{"compound": "CsBi₃Ge₂Sb₆O₂₄", "space_group": "#147", "method": "ML-DFT-r2SCAN", "bulk modulus [GPa]": 78}
{"compound": "TiReSi2SnPd2", "space_group": "P21/m", "method": "ML-r2SCAN+rVV10", "bulk modulus [GPa]": 160}